# Predictions of a model fitted to DFT for possibly hypothetical materials

Task: estimate the ML-r2SCAN result for the (01-11) surface of Nd2O2S in P-3m1.
Answer: specific surface energy 0.74 J/m^2

Q: What does ML-HSE06 on a learned potential's paths give for F vacancy (V_F) diffusion in CsZrSe₂F in P2₁/m (ion charge: -1, path: the easiest)?
A: The activation barrier for hopping is 0.80 eV.

Q: What does ML-r2SCAN with HSE06 band edges give for the ScSb–AlGaAs₂(001) interface (remark: this method failed a lab check)?
A: The Schottky barrier to the conduction band is 0.86 eV.

Task: estimate the ML-r2SCAN result for a dilute Co solute in Rh.
Answer: dissolution energy from the elemental solute 0.16 eV

Task: estimate the ML-HSE06 result for Te on Cd's site in CdBeTe2 in I-42d (remark: further charges may be stable).
Answer: (0/−) thermodynamic transition level above the valence band edge 1.65 eV

Q: What does ML-HSE06 give for glassy 36.7Al₂O₃–46SiO₂–7.2Y₂O₃–10.1SrO (mol%) (remark: a learned potential made the glass)?
A: The predicted band gap (tail states included) is 5.50 eV.

Q: What does ML-HSE06 give for the (111) face of Sr₅Sb₂OS in P4/mmm (from the bulk band edges)?
A: The valence band maximum below the vacuum level is 2.80 eV.

Q: What does ML-r2SCAN give for PdO₂ in P3₂21?
A: The ion-clamped dielectric constant (r²SCAN) is 12.7.

Q: What does ML-r2SCAN give for AcTiAsO2 in Cmcm?
A: The room-temperature resistivity is 57 μΩ·cm.

Task: estimate the ML-r2SCAN result for a dilute Nb solute in Mn in I-43m.
Answer: dissolution energy from the elemental solute -0.26 eV

Task: estimate the ML-r2SCAN+rVV10 result for glassy Ge₂₂S₃₃In₃₃Te₁₂ (remark: a learned potential made the glass).
Answer: energy of formation ΔEf -0.30 eV/atom

Task: estimate the ML-r2SCAN result for the (001) face of MgNb₃Co₁₃W in C222₁.
Answer: work function 4.24 eV